Properties predicted by machine learning for real and hypothetical materials (not first-principles results).

[ML-HSE06 on a learned potential's paths] ordered Sn0.75Ge0.25O2 (space group I-42m, No. 121), tin vacancy diffusion, ion charge: 4, path: the easiest: migration barrier = 2.11 eV
[ML-HSE06] rozenite (FeSO4·4H2O): electronic permittivity = 2.42
[ML-r2SCAN] Ga2Sc4Si12O33 (space group C2221, No. 20): electronic permittivity = 2.75
[ML-r2SCAN] Pd3Ag2O9 (space group Immm, No. 71): shear modulus = 58 GPa
[ML-r2SCAN+rVV10 with HSE06 band edges] Au (111)/ML BiOI contact (remark: this method failed a lab check): electron barrier = -0.23 eV
[ML-r2SCAN] ZrPtY2O6(1 3 1) (space group C2/m, No. 12), from the bulk band edges: ionization potential = 5.05 eV
[ML-r2SCAN] CuAg2GeS4(1 1 0) (space group I-4, No. 82): work function = 5.86 eV
[ML-r2SCAN, quasi-harmonic to first order] HfSn3O8 (space group Pmn21): mean linear thermal expansion at 300 K by r2SCAN = 3.3 10⁻⁶/K
[ML-r2SCAN] In (space group I4/mmm, No. 139), Re at infinite dilution: heat of solution from its element = 2.61 eV
[ML-HSE06] ScMgNaTeSe2 (space group C222, No. 21), substitutional manganese impurity at the tellurium site (MnTe) (remark: further charges may be stable): transition level above valence band (+1/0) = 0.91 eV
[ML-r2SCAN] non-crystalline Al0.71Ge0.16Si0.13O1.478N0.111 (remark: a learned potential made the glass): static dielectric constant = 8.3
[ML-r2SCAN with HSE06 band edges] IrGe on c-BN(001) (remark: this method failed a lab check): electron barrier = 3.51 eV
[ML-r2SCAN with HSE06 band edges] Bi2GeO5 (space group Cmc21, No. 36), substitutional iron impurity at the bismuth site (FeBi), at the chemical potential limit most favorable to the defect (remark: further charges may be stable): formation energy with Fermi level in mid gap = 1.63 eV
[ML-r2SCAN+rVV10] non-crystalline Ga36Ge25S39 (remark: a learned potential made the glass): density = 4.13 g/cm³
[ML-HSEsol] Y2HgTe4 (space group I-4, No. 82): static dielectric constant = 18.8
[ML-r2SCAN] GdLa3O4Br4(21-31) (space group R3c, No. 161), from the bulk band edges: ionization potential = 6.50 eV